ML estimates for real and hypothetical materials (not calculations)

[ML-r2SCAN+rVV10] film of rhombohedral KLaO2 (0001) on orthorhombic AlGaN2 (010) [wurtzite (10-10)]: shortest film–substrate distance = 3.02 Å
[ML-r2SCAN+rVV10] film of CuAu-type NbIr (110) on cubic calcium sulfide (100): shortest film–substrate distance = 2.54 Å
[ML-r2SCAN+rVV10] film of tetragonal AgYTe2 (100) on hexagonal aluminum nitride (0001)A, fit 3: shortest film–substrate distance = 2.08 Å
[ML-r2SCAN+rVV10] film of cubic LuMg (100) on cubic rubidium hexachlorostannate (100): shortest film–substrate distance = 2.51 Å
[ML-r2SCAN+rVV10] P6/mmm LaGa2(10-11) on Pmmn Cu3Al(001): shortest film–substrate distance = 2.34 Å
[ML-r2SCAN+rVV10] film of cubic sodium bromide (100) on hexagonal tungsten diselenide (0001): shortest film–substrate distance = 3.50 Å
[ML-r2SCAN+rVV10] film of tetragonal titanium aluminide (001) on cubic aluminum arsenide (110): shortest film–substrate distance = 2.55 Å
[ML-r2SCAN+rVV10] film of tetragonal BaHfN2 (001) on tetragonal barium titanate (110): shortest film–substrate distance = 2.62 Å
[ML-r2SCAN+rVV10] film of trigonal beryllium fluoride (10-11) on zircon-type hafnium silicate (101): shortest film–substrate distance = 1.58 Å
[ML-r2SCAN+rVV10] film of orthorhombic perovskite calcium manganite (010) on orthorhombic magnesium heptaboride (010): shortest film–substrate distance = 1.53 Å
[ML-r2SCAN+rVV10] film of hexagonal titanium (0001) on cubic LaCd (100): shortest film–substrate distance = 2.83 Å
[ML-r2SCAN+rVV10] film of orthorhombic Ca3VN3 (001) on rhombohedral KPrO2 (10-14): shortest film–substrate distance = 2.20 Å
[ML-r2SCAN+rVV10] P4/nmm InBi(001) on I-42d CuInS2(101): shortest film–substrate distance = 2.70 Å
[ML-r2SCAN+rVV10] film of tetragonal Nb3Si2 (110) on half-Heusler LiAlSi (100): shortest film–substrate distance = 2.41 Å
[ML-r2SCAN+rVV10] film of hexagonal molybdenum mononitride (11-20) on cubic lead selenide (111): shortest film–substrate distance = 2.53 Å
[ML-r2SCAN+rVV10] film of bct indium (001) on rhombohedral TlErS2 (0001): shortest film–substrate distance = 3.39 Å
[ML-r2SCAN+rVV10] film of CsCl-type TbMg (100) on cubic niobium-germanium (100): shortest film–substrate distance = 2.81 Å
[ML-r2SCAN+rVV10] film of orthorhombic Cd2GeAs4 (001) on hafnium oxide (010) [Pbca]: shortest film–substrate distance = 2.18 Å
[ML-r2SCAN+rVV10] film of cubic lanthanum aluminate (110) on hexagonal molybdenum ditelluride (0001): shortest film–substrate distance = 3.12 Å
[ML-r2SCAN+rVV10] Fm-3m Cs2PtCl6(100) on I-42d CuGaS2(101): shortest film–substrate distance = 2.39 Å
[ML-r2SCAN+rVV10] film of ζ-Fe2N-type ditungsten carbide (010) on rhombohedral aluminum carbide (0001): shortest film–substrate distance = 2.03 Å
[ML-r2SCAN+rVV10] film of orthorhombic BaCu2S2 (100) on tetragonal copper indium diselenide (110): shortest film–substrate distance = 2.34 Å
[ML-r2SCAN+rVV10] film of hexagonal magnesium (10-10) on Pt3Sb (111) [Pm-3m]: shortest film–substrate distance = 2.52 Å
[ML-r2SCAN+rVV10] film of antifluorite potassium telluride (111) on tetragonal cadmium tin arsenide (101): shortest film–substrate distance = 2.90 Å